The following values are all machine-learning estimates of the named functional's results, rather than calculations or measurements. Some random noise has been added.

Next is an interstitial Au atom directly beside one Ti atom in place of a host Si atom in Si, where surrogate HSE06 puts the neutral-pair binding energy at about 2.92 eV.
Surrogate HSE06 | the B interstitial added to a single P4V defect in silicon (remark: all defects neutral) | binding energy of the added interstitial | about 3.5 eV
We report the surrogate r2SCAN dopant segregation energy (best interface site relative to the semiconductor interior, negative if the interface is preferred) for an interface between Pt and Si(111) containing one Co atom in an interstitial position (remark: an idealized interface) as -2.24 eV.
In surrogate HSE06, the pair binding strength (energy by which the neutral pair lies below its separate neutral constituents) associated with a defect pair in diamond with an extra vanadium atom between lattice sites next to Co on the C sublattice is about 4.4 eV.
Density functional theory with surrogate r2SCAN puts the interface segregation energy (referenced to the dopant inside the semiconductor, negative if the best interface site attracts it) for Sn substituting for Si at the interface between NbGe2 and Si(001) (remark: an idealized interface) at -0.8 eV.
The surrogate HSE06 result for the pairing energy (isolated neutral defects minus neutral pair, positive if bound) of the 1NN complex of a single Hf interstitial with the Ru_Ge substitutional defect in SiGe (F-43m) is about 2.1 eV.
Property: binding energy (separated minus paired, all defects neutral); system: a pair of adjacent defects in SiGe, ordered as zinc blende (the real alloy is random) comprising Pd occupying one Ge site and Sn occupying one Si site; surrogate HSE06 value: 0.2 eV.
The entry for Te on a host lattice site immediately neighbouring the Al interstitial in Ge (Fd-3m) records the surrogate HSE06 binding energy (energy released when two neutral defects form a neutral pair) as 0.96 eV.
For the work of separation of TaN-ended ε-TaN-type TaN(11-21) covered first with Al at an areal density of 2.9 nm^-2 and then with Sb(0001) (remark: not checked against measurements), surrogate r2SCAN yields about 0.8 J/m².
